Surrogate-model predictions

formula; case; theory; binding energy of the pair in charge state -2 [eV]
α-Al2O3; Hf occupying one Al site as a nearest neighbour of a single Re atom replacing Al; ML-predicted HSE06; 1.9